Estimates for ideal, clean interfaces

a film of Au(110) on Hf$_2$S(0001) was studied in ML-predicted r2SCAN+rVV10, where its work of separation equals 4.07 J/m^2.
Within ML-predicted r2SCAN+rVV10, a film of NbAs$_2$(10$\bar{1}$) on CuAu(110) is found to have a work of separation of 1.82 J/m^2.
Within ML-predicted r2SCAN+rVV10, a film of TbZn(100) on Pt$_2$Te$_3$(0001) is found to have a work of separation of 2.1 J/m^2.
Within ML-predicted r2SCAN+rVV10, Fm-3m Pb(100) on C2/m Sb2AsS2(20-1) (remark: this method failed a lab check: work of separation) is found to have a work of separation of 0.5 J/m^2.
a film of TiAl(110) on Nb$_3$Al$_2$C(110) was studied in ML-predicted r2SCAN+rVV10, where its work of separation equals 3.46 J/m^2.
Within ML-predicted r2SCAN+rVV10, a film of MgB$_2$(10$\bar{1}$1) on NdMg$_2$(110) is found to have a work of separation of 2.29 J/m^2.
Pm-3m ErMg(111) on Fm-3m Co(110) was studied in ML-predicted r2SCAN+rVV10, where its work of separation equals 3.35 J/m^2.
P63/mmc Sm(0001) on P4/mmm TiAl(110) was studied in ML-predicted r2SCAN+rVV10, where its work of separation equals 2.47 J/m^2.
Within ML-predicted r2SCAN+rVV10, Fm-3m Cu(110) on I4/mcm Cr5B3(101) is found to have a work of separation of 4.11 J/m^2.
a film of Mo$_3$Te$_4$(01$\bar{1}$2) on LiAlGe(110) was studied in ML-predicted r2SCAN+rVV10 (remark: this method failed a lab check: work of separation), where its work of separation equals 0.74 J/m^2.
Within ML-predicted r2SCAN+rVV10, a film of HfTe$_3$(001) on Ni$_3$Sn$_4$(001) is found to have a work of separation of 1.06 J/m^2.
Within ML-predicted r2SCAN+rVV10, RuAl(110) bonded to MoN(10$\bar{1}$0) (remark: this method has passed no lab check, and failed one on pairs that react) is found to have a work of separation of 3.26 J/m^2.
Within ML-predicted r2SCAN+rVV10, a film of YB$_2$(10$\bar{1}$1) on InOF(011) (remark: this method failed a lab check: work of separation) is found to have a work of separation of 2.6 J/m^2.
a film of FeB(001) on SrGeTeO$_6$(11$\bar{2}$0) was studied in ML-predicted r2SCAN+rVV10 (remark: this method failed a lab check: work of separation), where its work of separation equals 2.93 J/m^2.
a film of TiO(001) on YH$_2$(110) was studied in ML-predicted r2SCAN+rVV10, where its work of separation equals 2.03 J/m^2.
Within ML-predicted r2SCAN+rVV10, a film of TaN(10$\bar{1}$0) (P$\bar{6}$2m) on LuNbO$_4$(110) (remark: this method failed a lab check: work of separation) is found to have a work of separation of 2.3 J/m^2.